Machine-learning estimates for known or invented materials (not simulated directly):

yttrium scandium gallium oxide (Y₂Sc₂GaO₂) (Cccm), (011) surface by ML-r²SCAN+rVV10 -> vacuum work function 3.19 eV
Ti-V-Ni compound Ti₄VNi₃ (P4/mmm) by ML-r²SCAN -> plasma frequency ωp 3.17 eV
β-Al1.5In0.5O3/β-Al0.75In0.5Ga0.75O3 on β-Ga2O3(010) by an ML model of a dielectric-dependent hybrid + spin-orbit coupling (remark: this method failed a lab check) -> valence band offset Ev(β-Al₁.₅In₀.₅O₃) − Ev(β-Al₀.₇₅In₀.₅Ga₀.₇₅O₃) -0.27 eV
C₁₄H₁₄Br₂RbN₂O (P1̄) by ML-r²SCAN+rVV10 -> valence-band hole effective mass 8.2 m_e